Machine-learning estimates, not calculations

ferroelectric orthorhombic HfO₂, defect pair of vanadium at an interstitial site and a Ti substitutional on Hf by estimated HSE => E_bind ((Ti_{Hf}-vanadiumᵢ)⁻² formed from Ti_{Hf}⁻¹ + vanadiumᵢ⁻¹, positive means attraction) 0.55 eV
crystalline InGaZnO4, with Ga and Zn ordered in rows, Lu on Zn's site next to interstitial Be by ML-HSE06 => binding energy of the neutral pair -0.44 eV
Si2N2O, +2 state of diffusing Mn interstitials, orthorhombic by surrogate r2SCAN => rate-limiting migration barrier 0.45 eV
cubic Sc2O3 in Ia-3, complex of Zr occupying one Sc site and a single C atom replacing O at nearest-neighbour separation by estimated HSE06 (remark: shallow levels aren't counted) => position of the 0/-1 level above the VBM 3.03 eV
anatase TiO2, complex of iron on the titanium site and interstitial hydrogen by ML-predicted HSE06 (remark: shallow levels aren't counted) => position of the 0/-1 level above the VBM 3.3 eV
BeO in P63mc, Cu migration by the interstitial mechanism, wurtzite, charge -1 by ML-predicted r2SCAN => migration barrier 0.69 eV
rutile SnO2, complex of a Si_Sn substitution and an extra, interstitial H atom by ML-HSE06 => binding energy of the neutral pair 0.49 eV
diamond, Bi on C's site next to a vacancy of C by ML-HSE06 (remark: shallow levels aren't counted) => transition level for +1/0 relative to the VBM 1.08 eV
rock-salt MgO, nearest-neighbour configuration of the As_Mg substitutional defect and Li substituting for Mg by surrogate HSE06 => fixed-charge binding energy (q = -2) -0.2 eV
monoclinic ZrO2, Re replacing a Zr atom beside a B atom occupying a Zr site by ML-predicted HSE06 => binding energy (positive if they attract) (B_Zr(+1) + Re_Zr(+3) → B_Zr–Re_Zr(+4)) 0.18 eV
wurtzite ZnO in P63mc, I on O's site next to interstitial vanadium (V, which isn't a vacancy) by ML-estimated HSE06 => binding energy Eb for EF at midgap (> 0 is attractive) -0.94 eV
zinc-blende InP in F-43m, O_P-C_i complex by surrogate HSE06 (remark: shallow levels aren't counted) => (+2/+1) level measured from the valence band maximum 0.08 eV